Machine-learning estimates, not calculations

Na(110) coating on RuO₂(100) / estimated r²SCAN+rVV10 (remark: this method has passed no lab check, and failed one on pairs that react) / work of separation: 2.02 J/m²
3C-Ag(110)/cubic KBr(100) / estimated r²SCAN+rVV10 (remark: this method failed a lab check: work of separation) / work of separation: 0.38 J/m²
cubic ZrMo₂(110)/trigonal Ta₂C(0001) / estimated r²SCAN+rVV10 / work of separation: 4.67 J/m²
CdI2-type PdTe₂(0001)/tetragonal MgF₂(101) / estimated r²SCAN+rVV10 (remark: this method failed a lab check: work of separation) / work of separation: 0.23 J/m²
mullite-type Bi₂Al₄O₉(100)/cubic CuBr(110) / estimated r²SCAN+rVV10 / work of separation: 0.79 J/m²
tetragonal NbTe₄(100)/orthorhombic CaBr₂(010) / estimated r²SCAN+rVV10 (remark: this method failed a lab check: work of separation) / work of separation: 0.2 J/m²
I4/mcm Co2B(211) on P63/mmc Ti2AlN(0001) / estimated r²SCAN+rVV10 / work of separation: 5.63 J/m²
3C-Ag(110)/face-centered cubic Au(111) / estimated r²SCAN+rVV10 / work of separation: 2.14 J/m²
P213 PdGa(110) on Pa-3 PdAs2(110) / estimated r²SCAN+rVV10 / work of separation: 2.08 J/m²
cubic Pd₃Sn(110)/rhombohedral NaErS₂(101̄1) / estimated r²SCAN+rVV10 (remark: this method failed a lab check: work of separation) / work of separation: 1.32 J/m²
cubic AuZn(100)/SiO₂(001) [I4̄2d] / estimated r²SCAN+rVV10 (remark: this method failed a lab check: work of separation) / work of separation: 1.8 J/m²
MAX-phase Ti₂GaN(0001)/tetragonal Zr₂Si(101) / estimated r²SCAN+rVV10 / work of separation: 3.59 J/m²